Approximate values from a learned model for real and hypothetical materials (not simulated directly):

Ga31SiN32 (Pm-3m) was studied in ML-r²SCANh, where its V/N equals 9.5 Å^3/atom.
Sc6MgTi (P4/mmm) was studied in ML-DFT-r2SCAN, where its V/N equals 24 Å^3/atom.